Surrogate-model predictions

Within ML-r2SCAN+rVV10, cubic potassium(100)/cubic niobium(110) is found to have a work of separation of 0.77 J/m². Within ML-r2SCAN+rVV10, hexagonal zinc sulfide (10-10) [4H polytype]/orthorhombic Y₃TaO₇(110) is found to have a work of separation of 1.05 J/m². orthorhombic ZrPtGe(101)/cubic Ti₃AlN(100) was studied in ML-r2SCAN+rVV10, where its work of separation equals 3.26 J/m². trigonal MgO₂H₂(0001)/cubic gallium antimonide (111)B was studied in ML-r2SCAN+rVV10, where its work of separation equals 0.53 J/m². hexagonal NbAu₂(10-10)/orthorhombic zirconium digermanide (010) was studied in ML-r2SCAN+rVV10, where its work of separation equals 4.16 J/m². trigonal tellurium(10-10)/cubic lithium iodide (100) was studied in ML-r2SCAN+rVV10, where its work of separation equals 0.21 J/m². cubic cesium auride (110)/cubic calcium pyroniobate (110) was studied in ML-r2SCAN+rVV10, where its work of separation equals 0.57 J/m². orthorhombic BaAg₂(011)/rhombohedral potassium bismuth sulfide (10-14) was studied in ML-r2SCAN+rVV10 (remark: this method failed a lab check: work of separation), where its work of separation equals 0.8 J/m². Within ML-r2SCAN+rVV10, hexagonal titanium(0001)/hexagonal pentatitanium trisilicide (10-11) is found to have a work of separation of 4.07 J/m². Within ML-r2SCAN+rVV10, Fd-3m HfMo2(100) on Pnma Cr3C(011) is found to have a work of separation of 5.13 J/m². Within ML-r2SCAN+rVV10, tetragonal pentamolybdenum trisilicide (101)/cubic YbHg(110) is found to have a work of separation of 2.69 J/m². orthorhombic platinum digermanide (110)/tetragonal hafnium oxide (100) was studied in ML-r2SCAN+rVV10 (remark: this method failed a lab check: work of separation), where its work of separation equals 0.83 J/m². Within ML-r2SCAN+rVV10, cubic LaRu₂(100)/hexagonal LiPd(10-10) is found to have a work of separation of 3.07 J/m². Pm-3m HfRu(110) on P63/mmc Hf(10-10) was studied in ML-r2SCAN+rVV10, where its work of separation equals 3.9 J/m². P4/mmm PdHg(110) on I4/mcm Zr2Ni(211) was studied in ML-r2SCAN+rVV10, where its work of separation equals 3.01 J/m². tetragonal platinum manganese (101)/hexagonal molybdenum ditelluride (0001) was studied in ML-r2SCAN+rVV10 (remark: this method failed a lab check: work of separation), where its work of separation equals 0.94 J/m². the platinum(111)/yttrium orthosilicate (−111) interface was studied in ML-r2SCAN+rVV10 (remark: this method failed a lab check: a work of adhesion's change between two substrates), where its work of separation equals 1.23 J/m². hexagonal neodymium(0001)/cubic gallium phosphide (111)B was studied in ML-r2SCAN+rVV10 (remark: this method failed a lab check: work of separation), where its work of separation equals 2.76 J/m². orthorhombic YGe(001)/orthorhombic BaCu₂Se₂(100) was studied in ML-r2SCAN+rVV10 (remark: this method failed a lab check: work of separation), where its work of separation equals 2.47 J/m². Within ML-r2SCAN+rVV10, the tantalum(110)/magnesium diboride (10−11) interface (remark: this method has passed no lab check, and failed one on pairs that react) is found to have a work of separation of 4.11 J/m². tetragonal molybdenum disilicide (101)/monoclinic gallium oxide (100) was studied in ML-r2SCAN+rVV10 (remark: this method failed a lab check: work of separation), where its work of separation equals 0.96 J/m². Within ML-r2SCAN+rVV10, Fm-3m Cu(111) on R-3c Ti2O3(11-20) is found to have a work of separation of 1.48 J/m². Within ML-r2SCAN+rVV10, cubic yttrium dodecaboride (100)/tetragonal Na₄OI₂(001) (remark: this method failed a lab check: work of separation) is found to have a work of separation of 0.31 J/m². Within ML-r2SCAN+rVV10, tetragonal neodymium oxybromide (001)/tetragonal SrTiN₂(001) is found to have a work of separation of 0.42 J/m². Within ML-r2SCAN+rVV10, hexagonal Ti₂AlC(0001)/orthorhombic neodymium gallate (110) (remark: this method failed a lab check: work of separation) is found to have a work of separation of 3.32 J/m². Within ML-r2SCAN+rVV10, the strontium(001)/magnesium carbonate (10−14) interface (remark: this method failed a lab check: a work of adhesion's change between two substrates) is found to have a work of separation of 0.63 J/m². cubic platinum(110)/cubic ScPd₃(111) was studied in ML-r2SCAN+rVV10, where its work of separation equals 3.81 J/m². cubic SmRh(111)/cubic zinc telluride (110) was studied in ML-r2SCAN+rVV10 (remark: this method failed a lab check: work of separation), where its work of separation equals 1.76 J/m². Within ML-r2SCAN+rVV10, monoclinic LiTa₃O₈(010)/orthorhombic distrontium germanide (100) is found to have a work of separation of 1.46 J/m². Within ML-r2SCAN+rVV10, tetragonal Ca₄Bi₂O(001)/tetragonal thulium oxyiodide (001) is found to have a work of separation of 0.33 J/m². tetragonal indium(101)/tetragonal AgYTe₂(001) was studied in ML-r2SCAN+rVV10 (remark: this method failed a lab check: work of separation), where its work of separation equals 0.49 J/m². trigonal Ni₂In₃(0001)/tetragonal tungsten disilicide (110) was studied in ML-r2SCAN+rVV10, where its work of separation equals 2.28 J/m².